Machine-learning estimates, not calculations

{"compound": "HfO2", "space_group": "Pca21", "system": "Lu on Hf's site next to interstitial Mn", "method": "estimated HSE06", "E_b (Lu_Hf⁻ + Mn_i²⁻ → (Lu_Hf-Mn_i)³⁻, positive means attraction) [eV]": -0.04}